Output of a DFT surrogate (not simulated directly):

With ML-DFT-r2SCAN, we obtain for the (11-20) surface of LaLu7B12 [P-6] an isotropic part of the surface stress tensor (positive for tension) of 1.60 N/m.
With ML-DFT-r2SCAN, we obtain for the Ac6BO6N3(001) surface [No. 63] an isotropic part of the surface stress tensor (positive for tension) of 0.73 N/m.
Calculations on the MgAgAs(11-22) surface [No. 194] with ML-DFT-r2SCAN yield an isotropic part of the surface stress tensor (positive for tension) of 0.47 N/m.
With ML-DFT-r2SCAN, we obtain for the (001) surface of LaRuSi2 [P21/m] an isotropic part of the surface stress tensor (positive for tension) of 1.12 N/m.
With ML-DFT-r2SCAN, we obtain for the CuBe(01-12) surface [No. 166] an isotropic part of the surface stress tensor (positive for tension) of 1.63 N/m.
Calculations on the Fe3InN(111) surface [No. 221] with ML-DFT-r2SCAN yield an isotropic part of the surface stress tensor (positive for tension) of 1.54 N/m.
Calculations on the (10-10) surface of ZrB2 [P6/mmm] with ML-DFT-r2SCAN yield an isotropic part of the surface stress tensor (positive for tension) of 1.94 N/m.
Calculations on the TiAlMn2(112) surface [No. 129] with ML-DFT-r2SCAN yield an isotropic part of the surface stress tensor (positive for tension) of 0.70 N/m.
Calculations on the BaCu2Sn2(001) surface [No. 129] with ML-DFT-r2SCAN yield an isotropic part of the surface stress tensor (positive for tension) of 0.25 N/m.
Calculations on the (010) surface of Ba4Sr6Ir3Pd [Cmcm] with ML-r2SCAN+rVV10 yield an isotropic part of the surface stress tensor (positive for tension) of 0.38 N/m.
Calculations on the (10-11) surface of Au10Mn3Sn3 [P-62m] with ML-DFT-r2SCAN yield an isotropic part of the surface stress tensor (positive for tension) of 1.33 N/m.
With ML-DFT-r2SCAN, we obtain for the HfZr2Co4As4(101) surface [No. 6] an isotropic part of the surface stress tensor (positive for tension) of 1.16 N/m.
With ML-r2SCAN+rVV10, we obtain for the BaAs3(001) surface [No. 12] an isotropic part of the surface stress tensor (positive for tension) of 0.03 N/m.
Calculations on the (100) surface of CaRuGa2 [Cmcm] with ML-DFT-r2SCAN yield an isotropic part of the surface stress tensor (positive for tension) of 0.88 N/m.
With ML-DFT-r2SCAN, we obtain for a (110)-oriented surface of rhodium aluminide (RhAl) [No. 221] an isotropic part of the surface stress tensor (positive for tension) of 3.70 N/m.
Calculations on the Pd3Sb(112) surface [No. 139] with ML-DFT-r2SCAN yield an isotropic part of the surface stress tensor (positive for tension) of 2.35 N/m.
With ML-r2SCAN+rVV10, we obtain for the BeCd3Te4(001) surface [No. 121] an isotropic part of the surface stress tensor (positive for tension) of 0.03 N/m.
With ML-DFT-r2SCAN, we obtain for the SrBe2As2(01-15) surface [No. 164] an isotropic part of the surface stress tensor (positive for tension) of 0.47 N/m.
Calculations on the ScRh2B2(10-10) surface [No. 164] with ML-DFT-r2SCAN yield an isotropic part of the surface stress tensor (positive for tension) of 1.46 N/m.
With ML-DFT-r2SCAN, we obtain for the Pr5Hg3(101) surface [No. 140] an isotropic part of the surface stress tensor (positive for tension) of 0.55 N/m.
Calculations on the (110) surface of YP [Fm-3m] with ML-r2SCAN+rVV10 yield an isotropic part of the surface stress tensor (positive for tension) of 0.74 N/m.
With ML-DFT-r2SCAN, we obtain for the La3N(11-20) surface [No. 193] an isotropic part of the surface stress tensor (positive for tension) of 0.59 N/m.
With ML-DFT-r2SCAN, we obtain for the (001) surface of CrCdCu2BiSe6 [C2/m] an isotropic part of the surface stress tensor (positive for tension) of 0.28 N/m.
With ML-DFT-r2SCAN, we obtain for the (100) surface of BaCaAs2O7 [P-1] an isotropic part of the surface stress tensor (positive for tension) of 0.43 N/m.
With ML-DFT-r2SCAN, we obtain for the MgRu2Ge2(103) surface [No. 139] an isotropic part of the surface stress tensor (positive for tension) of 1.71 N/m.
Calculations on the Cd4TeSeS2(110) surface [No. 121] with ML-r2SCAN+rVV10 yield an isotropic part of the surface stress tensor (positive for tension) of 0.25 N/m.
Calculations on the (001) surface of LaAsCa [Pnma] with ML-DFT-r2SCAN yield an isotropic part of the surface stress tensor (positive for tension) of 0.58 N/m.
Calculations on the (110) surface of SrGa [P4/mmm] with ML-DFT-r2SCAN yield an isotropic part of the surface stress tensor (positive for tension) of 0.56 N/m.
With ML-DFT-r2SCAN, we obtain for the TiPdSn(311) surface [No. 216] an isotropic part of the surface stress tensor (positive for tension) of 1.32 N/m.
With ML-r2SCAN+U, we obtain for the (102) surface of BaDy2CoO5 [Pnma] an isotropic part of the surface stress tensor (positive for tension) of 0.82 N/m.
With ML-DFT-r2SCAN, we obtain for the YB2Al2(112) surface [No. 129] an isotropic part of the surface stress tensor (positive for tension) of 1.84 N/m.
With ML-DFT-r2SCAN, we obtain for the (103) surface of Pd5InAs [P4/mmm] an isotropic part of the surface stress tensor (positive for tension) of 1.48 N/m.